- C$_{22}$H$_{23}$ClI$_2$O$_3$ (#4): ML-r2SCAN+rVV10 shifted to the HSE06 gap predicted onset above band gap 0.052 eV
- MgSb2 (I4122), (112) surface: ML-DFT (r2SCAN) predicted gap at face 0.56 eV
- PdTa2Al (P21/m): ML-DFT (r2SCAN) interband ε2 (1.25 eV) 31.2
- Ba$_3$Al$_4$P$_6$ (#11): ML-DFT (r2SCAN) vibrational free energy (200 K) 21.8 meV/atom
- Bi2Te3 (P-3m1): ML-hybrid DFT (HSE06) refractive index 4.49
- ordered Ba$_{3.5}$Ca$_{0.5}$PdO$_6$ (#146): ML-DFT (r2SCAN) hole polaron binding 181 meV
- AlPtZn$_2$ (#216): ML-DFT (r2SCAN) reflectance (dip in reflectance) 42.4 %
- Rb$_2$LaAcO$_4$ (#10): ML-DFT (r2SCAN) electron density of states mass 0.67 m_e
- ZnGa$_4$O$_7$ (#63): ML-DFT (r2SCAN) predicted gap slope with log volume -2.93 eV
- FeCu28Pt7Rh4 (Pm): ML-DFT (r2SCAN) cohesive energy 4.49 eV/atom
- Sc$_4$AuAgN$_2$ (#187): ML-DFT (r2SCAN) elastic constant (C11) 221 GPa
- ErSb$_2$ (#64): ML-r2SCAN+rVV10 formation energy with spin-orbit coupling -0.88 eV/atom
- C2H14N2O16P4Sc2 (P2/c): ML-r2SCAN+rVV10 distance to the next conduction band 0.01 eV
- Ca$_{10}$La$_3$Zr$_2$Zn$_{12}$Mo$_8$ (#10): ML-DFT (r2SCAN) daylight through a 10 nm film 24.1 %
- Ce2Rh6GeSi (R-3): ML-DFT (r2SCAN) formation energy with spin-orbit coupling -0.86 eV/atom
- Ca$_8$ZrGe$_7$O$_{24}$ (#1): ML-r2SCAN shifted to the HSE06 gap onset of direct absorption at 10 per μm 5.96 eV
- CuAsS$_3$ (#62): ML-r2SCAN+rVV10 shifted to the HSE06 gap efficiency of an ideal solar cell 0.5 μm thick by direct absorption 29.3 %
- ZnAl$_4$As$_4$Se (#160), for T = 300 K: ML-DFT (r2SCAN) frequency below which heat is carried (50%) 68.5 cm-1
- Sc4CuZn2Ag (R-3m): ML-DFT (r2SCAN) absorption of a small sphere in water (700 to 1350 nm) 10.7 μm²/μm³
- Sr2MgBr6 (P-31m): ML-r2SCAN + SOC conduction spin splitting 0.0 meV
- Er$_2$Ni$_{12}$In$_7$ (#174): ML-DFT (r2SCAN) (remark: probably metallic, and in good metals electrons carry most of the heat) minimum lattice thermal conductivity 0.719 W/(m K)
- Ho$_2$Zn (#62): ML-DFT (r2SCAN) sunlight absorbed by an opaque piece 43.6 %
- NiPt$_2$ (#164): ML-vdW-DF3-opt2 volume 13.9 Å³/atom
- CaAg$_3$Zn$_2$ (#63): ML-DFT (r2SCAN) interband ε2 (1 eV) 41.6